Values estimated by a neural network for materials that may not exist (not simulated directly).

As16 Be4 Cd4 Si7 Sn1 (space group I-4)
functional: ML-r2SCAN
average LTC at 300 K excluding isotope scattering, from r2SCAN Boltzmann transport calculations: 12.8 W m⁻¹ K⁻¹

Mg2 Mo1 O6 W1 (space group P-1), at a temperature of 300 K
functional: ML-r2SCAN+U
κ_L (isotopically pure): 10.6 W m⁻¹ K⁻¹

As4 Mg1 Si2 Zn1 (space group I-4)
functional: ML-r2SCAN
average LTC at 300 K excluding isotope scattering, from r2SCAN Boltzmann transport calculations: 17.3 W m⁻¹ K⁻¹

Be2 Ca3 O8 Sr3 (space group Cmcm)
functional: ML-r2SCAN
average LTC at 300 K excluding isotope scattering, from r2SCAN Boltzmann transport calculations: 3.4 W m⁻¹ K⁻¹